Rough figures, taken from calculations and perturbed at random.

At the approximate PBE0 level, the charge-state transition level (3+/2+) referenced to the VBM for N(O)-N(O) in sapphire (aluminum oxide) (remark: the host may rearrange around N_O–N_O(+3)) is 1.48 eV.
In the approximate r²SCAN description of Al(Ga)-Li(Ga) in gallium nitride (GaN), the charge-state transition level (+/0) referenced to the VBM is about -0.24 eV.
Property: charge-state transition level (0/-) referenced to the VBM; system: Li on Mg's site next to Li on Mg's site in MgO (Fm-3m); approximate HSE value: 0.8 eV.
Approximate r²SCAN puts the charge-state transition level (-/3-) referenced to the VBM for V(S)-V(S) in 2H-molybdenum disulphide (remark: v_S–v_S(-3) has its parts in two layers) at about 1.2 eV.
What does approximate HSE give for the charge-state transition level (+/0) referenced to the VBM of F(O)-Zr(La) in hexagonal lanthana? about 4.89 eV.
Approximate PBE0 predicts the charge-state transition level (+/0) referenced to the VBM for C(O)-Zr(Al) in sapphire (aluminum oxide) to be 3.28 eV.
The charge-state transition level (0/-) referenced to the VBM obtained with approximate HSE for B(C)-Ge(C) in carbon (C) (Fd-3m, no. 227) is about 1.31 eV.
For Fe(Ga)-V(N) in gallium nitride (GaN), we find the approximate r²SCAN charge-state transition level (2+/+) referenced to the VBM to be -0.10 eV.
System: Ta on Hf's site next to a vacancy of Hf in HfZrO4 (Pc, an ordered alloy) (remark: Ta_Hf–v_Hf(-4) may not be converged); functional: approximate HSE; charge-state transition level (3-/4-) referenced to the VBM: about 5.1 eV.
Next is As on C's site next to N on C's site in C (Fd-3m), where approximate HSE puts the charge-state transition level (+/0) referenced to the VBM at 2.93 eV.
The charge-state transition level (3+/+) referenced to the VBM that approximate HSE assigns to Sn(In)-V(O) in IGZO (InGaZnO4) (P2/m, no. 10, an ordered alloy) is 2.43 eV.
If approximate HSE is used for N(O) in hafnia (HfO2) (Pca21, no. 29), the resulting charge-state transition level (3+/2+) referenced to the VBM is 1.32 eV.
Approximate r²SCAN charge-state transition level (7+/6+) referenced to the VBM for N(O)-V(O) in o-hafnia (Pca21, no. 29) (remark: the host may rearrange around N_O–v_O(+7); N_O–v_O(+7) may not be converged; N_O–v_O(+6) may not be converged; a level of N_O–v_O may be missing): 0.04 eV.
Approximate PBE0 charge-state transition level (0/-) referenced to the VBM for B(N)-Si(B) in h-boron nitride: 3.7 eV.
The short answer is that the approximate HSE charge-state transition level (3+/+) referenced to the VBM for F(O)-V(O) in monoclinic gallium(III) oxide is about 2.4 eV.
The approximate PBE0 value of the charge-state transition level (3+/2+) referenced to the VBM for Ca(Al)-V(Al) in α-aluminum oxide (R-3c, no. 167) (remark: Ca_Al–v_Al(+3) can rearrange into a lower defect; the host may rearrange around Ca_Al–v_Al(+3); Ca_Al–v_Al(+2) can rearrange into a lower defect; the host may rearrange around Ca_Al–v_Al(+2); Ca_Al–v_Al can rearrange into a lower defect) is about 0.42 eV.
